Estimated by a model fitted to DFT

bixbyite Sc2O3, Ca atom occupying a Sc site beside a Ba_Sc substitution; ML-estimated HSE06 (remark: shallow levels aren't counted); location of ε(-1/-2) above the valence band edge 1.47 eV
SiC, Hf on C moving with a neighbouring V_C [-1], 3C; ML-HSE06; kinetic barrier to long-range diffusion 4.83 eV
GeO2, vacancy-assisted Br on O sites (with V_O), q = +1, α-quartz; estimated HSE06; migration barrier 3.68 eV
HfZrO4 (Pc), Ag_Zr-P_O complex, an ordered alloy; ML-estimated HSE06; binding energy (positive if they attract) (between neutral defects) 6.46 eV
α-Al2O3, complex of a C_Al substitution and a Fe_Al substitution; surrogate HSE06; binding energy at E_F = the valence band's top -0.69 eV
bixbyite In2O3, interstitial F adjacent to a single Se atom replacing O; ML-HSE06; complex binding energy for total charge -1 0.23 eV
o-HfO2 (Pca21), F on O's site next to interstitial N; ML-predicted HSE06 (remark: shallow levels aren't counted); +4/+3 thermodynamic level (from VBM) 1.07 eV
2H-WSe2 (P63/mmc), Ta occupying one W site paired with Nb substituting for W at nearest-neighbour distance; ML-HSE06 (remark: shallow levels aren't counted); -1/-2 charge-state transition energy above the VBM 0.4 eV
ZnS (F-43m), As on Zn moving with a neighbouring V_Zn in charge state -1, zinc-blende; ML-estimated HSE06; migration enthalpy 1.97 eV
zircon-type HfSiO4, W atom occupying a Hf site beside Sc substituting for Si; estimated HSE06; pair binding energy for a Fermi level at mid-gap 0.74 eV
wurtzite AlN, Ga on Al's site next to W on Al's site; ML-estimated HSE06 (remark: shallow levels aren't counted); (+1/0) level measured from the valence band maximum 3.92 eV
BeO, interstitially diffusing Ta, q = +2, wurtzite; ML-predicted HSE06; rate-limiting migration barrier 2.06 eV
cubic InP (F-43m), Cu_In-Y_In pair; estimated HSE06; binding energy for E_F pinned at the conduction band's bottom 0.05 eV
SnO2 (P42/mnm), +1 state of diffusing K interstitials, rutile; ML-predicted r2SCAN; migration barrier 0.35 eV
β-Si3N4, N-site C with an adjacent N vacancy in charge state +2; estimated HSE06; diffusion barrier 3.95 eV
LaAlO3 (R-3c), Sn(i)^+4, rhombohedral; ML-r2SCAN; long-range migration barrier 2 eV